# Machine-learning estimates for materials that may not exist (not calculations)

ML-r²SCAN gives La2Ag6Ga3 in No. 189 an average linear thermal expansivity at room temperature of 17.2 ppm/°C.
ML-r2SCAN, quasi-harmonic to first order predicts that CaMg15S16 in No. 65 has an αV/3 at room temperature (r2SCAN) of 15.1 ppm/°C.
an ML model of a learned potential predicts that amorphous Mg68La19Sr13 oxynitride with 35% N has a density (d) of 4.01 g/cm^3.
ML-r2SCAN+rVV10 predicts that Na5MnNbCrO9 in No. 2 has an E_form of -2.32 eV/atom.
an ML model of a dielectric-dependent hybrid + SOC gives β-AlIn0.25Ga0.75O3/β-Ga2O3 on β-Al1.5Ga0.5O3(001) (remark: this method failed a lab check) a conduction band step from β-AlIn0.25Ga0.75O3 to β-Ga2O3 of -0.53 eV.
ML-r2SCAN+rVV10 predicts that Sn16H18OS in No. 2 has a predicted band gap of 0.92 eV.
ML-r2SCAN+rVV10 gives RbBe4P3 in No. 123 an isotope-pure κph at room temperature, averaged over directions (BTE, r2SCAN) of 10.2 W/(m K).
ML-r²SCAN gives KPrPdO3 in No. 12 a me* of 0.52 m0.
ML-r²SCAN gives the Ti3Nb2Si3(10-11) surface in No. 193 a surface energy γ of 2.36 J/m^2.
ML-r²SCAN predicts that a (100) slab of beryllium aluminate (BeAl2O4) in No. 82 has an ionization potential (IP) of 7.13 eV.
ML-r²SCAN predicts that MgNi9Sn2 in P4/mmm has a B0 of 173 GPa.
ML-r2SCAN+D4 predicts that zirconium dibromide (ZrBr2) in No. 74 (temperature: 300) has an isotope-pure κph at room temperature, averaged over directions (BTE, r2SCAN) of 9.0 W/(m K).
ML-r2SCAN+rVV10 with HSE06 band edges predicts that the single-layer HfS2/Cd(10-10) interface (remark: this method failed a lab check) has an electron barrier height of 0.25 eV.
ML-r2SCAN+rVV10 gives the HgBiAs(001) surface in No. 12 a surface energy γ of 0.36 J/m^2.
ML-r²SCAN gives CsSc14BTe12 in No. 166 a modulus of rigidity (G) of 29.6 GPa.
ML-HSE06 predicts that Ca3In2O5Se in P4/mmm has an ε∞ of 4.24.
ML-r²SCAN predicts that Co0.91Y0.05Zr0.04 metallic glass (remark: a learned potential made the glass) has a mass per unit volume of 8.39 g/cm^3.
ML-r²SCAN gives Na10Ti3Sn2Se10O5 in No. 1 (remark: without LO-TO splitting) a highest Γ-point phonon frequency of 832 cm^-1.
ML-HSE06 predicts that Rb2H4TeO6 in No. 15 has a predicted band gap of 4.84 eV.
ML-r²SCAN gives BaMg2Ir3 in P-3m1 an unscreened plasma frequency ωp from the r²SCAN functional of 4.31 eV.
ML-r²SCAN predicts that NdPt5Rh in No. 194 (remark: 4f levels left out) has a predicted band gap of 0.00 eV.
ML-r2SCAN with hybrid band edges gives the a-Sr0.6Ta0.4Se1.6/Si interface (remark: a learned potential made the glass; this method failed a lab check) a conduction-edge offset (Sr0.6Ta0.4Se1.6 minus Si) of 0.98 eV.
ML-r²SCAN gives the CdIn2HfN4(001) surface in No. 121 a surface energy γ of 2.00 J/m^2.
ML-r2SCAN, quasi-harmonic to first order predicts that Cs5Nd5Nb6Sb4O35 in No. 26 has an αV/3 at room temperature (r2SCAN) of 7.8 ppm/°C.